At the ML-r2SCAN level, Ti4IrAg (P4/mmm) shows an elastic constant C<sub>11</sub> of 266 GPa.
According to ML-r2SCAN, GdB<sub>4</sub> (P4/mbm) has an elastic constant C<sub>11</sub> of 440 GPa.
At the ML-r²SCAN+rVV10 and r²SCAN level, Bi<sub>2</sub>Te<sub>2</sub>S (R3m) shows an elastic constant C<sub>11</sub> of 75 GPa.
According to ML-r2SCAN, Y2ZrInMg (P4/mmm) has an elastic constant C<sub>11</sub> of 92 GPa.
At the ML-r2SCAN level, AuAgZn (P63/mmc) shows an elastic constant C<sub>11</sub> of 177 GPa.
According to ML-r²SCAN+U+rVV10, Fe<sub>2</sub>F<sub>7</sub> (P-1) has an elastic constant C<sub>11</sub> of 51 GPa.
According to ML-r2SCAN, CaNiZn<sub>2</sub> (Cmcm) has an elastic constant C<sub>11</sub> of 92 GPa.
According to ML-r2SCAN, CaSnV2O8 (C2/m) has an elastic constant C<sub>11</sub> of 107 GPa.
At the ML-r2SCAN level, Y12MgIn3 (P4/mmm) shows an elastic constant C<sub>11</sub> of 76 GPa.
At the ML-r2SCAN level, SrIrSn<sub>6</sub> (P4/mmm) shows an elastic constant C<sub>11</sub> of 95 GPa.
According to ML-r²SCAN+rVV10, GaAsSe (Pnma) has an elastic constant C<sub>11</sub> of 66 GPa.
At the ML-r²SCAN+rVV10 level, ordered Dy<sub>3</sub>Te<sub>0.5</sub>S<sub>1.5</sub>P (P1) shows an elastic constant C<sub>11</sub> of 164 GPa.
According to ML-r2SCAN, YAuPt (Imma) has an elastic constant C<sub>11</sub> of 221 GPa.
At the ML-r²SCAN+rVV10 and r²SCAN level, Ga<sub>2</sub>Sn<sub>2</sub>S<sub>5</sub> (Pna2<sub>1</sub>) shows an elastic constant C<sub>11</sub> of 53 GPa.
According to ML-r2SCAN, Sr2RuPtSi2 (P-4m2) has an elastic constant C<sub>11</sub> of 152 GPa.
At the ML-r2SCAN level, IrPO<sub>4</sub> (P-1) shows an elastic constant C<sub>11</sub> of 215 GPa.
According to ML-r2SCAN, pyrochlore Dy<sub>2</sub>Zr<sub>2</sub>O<sub>7</sub> has an elastic constant C<sub>11</sub> of 327 GPa.
At the ML-r2SCAN level, SrGe<sub>7</sub>P<sub>20</sub>Pt<sub>2</sub> (Pbca) shows an elastic constant C<sub>11</sub> of 152 GPa.
According to ML-r²SCAN+rVV10, BaAl<sub>2</sub>Se<sub>2</sub>S<sub>2</sub> (Cccm) has an elastic constant C<sub>11</sub> of 83 GPa.
According to ML-r2SCAN, Sr<sub>2</sub>Pt<sub>6</sub>Ge (Fm-3m) has an elastic constant C<sub>11</sub> of 169 GPa.
According to ML-r2SCAN, ZnInHfN<sub>3</sub> (Cmcm) has an elastic constant C<sub>11</sub> of 349 GPa.
At the ML-r2SCAN level, MgMn<sub>4</sub>Al (F-43m) shows an elastic constant C<sub>11</sub> of 122 GPa.
At the ML-r²SCAN+rVV10 level, HgIn<sub>2</sub>Te<sub>4</sub> (P-42m) shows an elastic constant C<sub>11</sub> of 41 GPa.
At the ML-r2SCAN level, TbPd₂Ag intermetallic (Fm-3m) shows an elastic constant C<sub>11</sub> of 134 GPa.
According to ML-r2SCAN, Mn<sub>6</sub>FeNiMo<sub>2</sub> (C2) has an elastic constant C<sub>11</sub> of 224 GPa.
According to ML-r2SCAN, P4PdPtO12 (Pbam) has an elastic constant C<sub>11</sub> of 58 GPa.
At the ML-r²SCAN+rVV10 and r²SCAN level, CaB2Se4 (Cc) shows an elastic constant C<sub>11</sub> of 67 GPa.
At the ML-r2SCAN level, La6Zn23 (Fm-3m) shows an elastic constant C<sub>11</sub> of 116 GPa.
According to ML-r2SCAN, Ca<sub>2</sub>PdRh<sub>3</sub> (R-3m) has an elastic constant C<sub>11</sub> of 204 GPa.
At the ML-r2SCAN level, Pd<sub>2</sub>TaAl (Fm-3m) shows an elastic constant C<sub>11</sub> of 200 GPa.
According to ML-r²SCAN and HSE06, Bi<sub>2</sub>TiO<sub>5</sub> (Cmc2<sub>1</sub>) has an elastic constant C<sub>11</sub> of 106 GPa.
According to ML-r2SCAN, K<sub>2</sub>Sb<sub>4</sub>O<sub>7</sub> (C2/c) has an elastic constant C<sub>11</sub> of 33 GPa.